Predictions of a model fitted to DFT

## Ta-Ti-Si-O glass (cation ratio Ta:Ti:Si = 63:24:13)
ML-r2SCAN with HSE06's shift results
remark: a learned potential made the glass; this method failed a lab check
predicted optical band gap E_g from the Tauc plot: 4.45 eV

## tetragonal ZrMoSeO6 (No. 99)
ML-DFT (r2SCAN) results
average linear thermal expansion coefficient at 300 K: 6.2 ppm/K

## Cs2NiPu3O12 (P-1)
ML-hybrid DFT (HSE06) results
high-frequency dielectric constant: 4.26

## Ni3In2Si3O12 (I-4)
ML-DFT (r2SCAN) results
hole effective mass: 11.6 m₀